Estimated by a model fitted to DFT

Zr<sub>5</sub>Si<sub>3</sub>(10-10)/KSmS<sub>2</sub>(10-14) by estimated r2SCAN+rVV10 (remark: this method failed a lab check: work of separation) => ideal work of separation (W<sub>sep</sub>) 1.51 J m⁻²